Surrogate-model predictions

ferroelectric orthorhombic HfO2, nitrogen–scandium defect pair (N_{O}–Sc_{Hf}) / estimated HSE06 (remark: shallow levels aren't counted) / (+4/+3) charge transition level above the VBM: 1.22 eV